# Surrogate-model predictions for materials that may not exist

According to ML-HSE, HfSeS (R3m) has a predicted lowest direct bandgap of 2.28 eV.
At the ML-r²SCAN+rVV10 level, Cs2GdYS4 (P-3m1) shows a predicted lowest direct bandgap of 2.67 eV.
At the ML-r²SCANh level, Sr3MgBe5N6 (P31m) shows a predicted lowest direct bandgap of 3.03 eV.
At the ML-HSE level, BeGaCBN4 (I-4) shows a predicted lowest direct bandgap of 5.19 eV.
According to ML-HSE, Na4Sc3VO8 (R-3m) has a predicted lowest direct bandgap of 3.12 eV.
At the ML-r²SCAN+U level, Rb3Ca2PaO6 (C2/m) shows a predicted lowest direct bandgap of 3.99 eV.
According to ML-r²SCAN+U, SrMnWO6 (P-1) has a predicted lowest direct bandgap of 2.45 eV.
According to ML-r²SCAN, Y3BeZnCr2Ga3S14 (P-1) has a predicted lowest direct bandgap of 1.48 eV.